Properties predicted by machine learning.

ML-r²SCAN run on ZrO2/Sc3Tb interface (remark: a learned potential made the glass) finished: unrelaxed work of separation = 5.0 J/m²